Surrogate-model predictions

{"formula": "Pm-3n Mo3Si(111) with a Fm-3m Co(110) overlayer", "xc": "ML-predicted r2SCAN+rVV10", "ideal work of separation [J/m²]": 4.89}
{"formula": "Pm-3m BaNbO3(100) with a Fm-3m HfN(100) overlayer", "xc": "ML-predicted r2SCAN+rVV10", "ideal work of separation [J/m²]": 1.81}
{"formula": "Pnma SrCO3(101) with a P-3m1 Ag2BaS2(0001) overlayer", "xc": "ML-predicted r2SCAN+rVV10", "ideal work of separation [J/m²]": 0.47}
{"formula": "P63/mmc BaAgSb(11-20) with a R-3m NaRhO2(10-14) overlayer", "xc": "ML-predicted r2SCAN+rVV10", "ideal work of separation [J/m²]": 1.1}